All results below come from a machine-learned surrogate that estimates what the named method would give; none is a calculation or measurement. Some random noise has been added.

Based on ML-r2SCAN, the interfacial work of separation for Si-ended Ti3SiC2(0001) (312 MAX structure) covered first with O at 3.4 atoms per nm² and then with NiAl(110) (remark: not checked against measurements) is estimated at 1.6 J/m2.
ML-HSE06 predicts the binding energy (energy released when two neutral defects form a neutral pair) for Ge (Fd-3m) containing one Zn atom in place of a host Ge atom and an extra Al atom between lattice sites as nearest neighbours to be 1.6 eV.
Note that the ML-r2SCAN+rVV10 relaxed adhesion energy (work per area to split the interface, minimized over which surface keeps the impurity) for RuAl(110) on rock salt-type VC(110) with a sheet density of 8.3e14 O atoms per cm² between them (remark: this method has passed no lab check, and failed one on pairs that react) is 2.30 J/m².
Q: What is the ML-HSE06 binding energy (separated minus paired, all defects neutral) for a single Pt interstitial next to the Ni_i defect in Si? A: about 1.4 eV.
